Estimates for ideal, clean interfaces

Bi₃Se₄ (0001) on Bi₂Ir₂O₇ (111) by ML-predicted r2SCAN+rVV10 → work of interfacial separation 0.96 J m⁻²